These calculated values have been blurred a little, so none is exact

Crystal & Symmetry & Case & Method & Result \\
\hline
monoclinic hafnia & P2$_{1}$/c & Sr$_{Hf}$–In$_{Hf}$ pair & approximate HSE & binding energy of the complex (isolated defects minus complex) for In$_{Hf}$[−1] + Sr$_{Hf}$[−2] -> (In$_{Hf}$–Sr$_{Hf}$)[−3] -0.02 eV \\
gallium(III) nitride (GaN) & - & Be$_{Ga}$–Be$_{Ga}$ pair & approximate HSE & binding energy of the complex (isolated defects minus complex) for Be$_{Ga}$[−1] + Be$_{Ga}$[0] -> (Be$_{Ga}$–Be$_{Ga}$)[−1] 0.27 eV \\
ordered Hf$_{0.5}$Zr$_{0.5}$O$_{2}$ & Pc & Y$_{Hf}$–C$_{O}$ pair, atomically ordered alloy & approximate HSE & binding energy of the complex (isolated defects minus complex) for C$_{O}$[+2] + Y$_{Hf}$[−1] -> (C$_{O}$–Y$_{Hf}$)[+1] 0.69 eV \\
wurtzite AlN & P63mc & Hf on Al's site next to O on N's site & approximate HSE & binding energy of the complex (isolated defects minus complex) for Hf$_{Al}$[0] + O$_{N}$[−1] -> (Hf$_{Al}$–O$_{N}$)[−1] 2.01 eV \\
corundum (aluminum oxide) & - & O$_{i}$–C$_{Al}$ pair & approximate HSE & binding energy of the complex (isolated defects minus complex) for neutral pair from neutral constituents 2.93 eV \\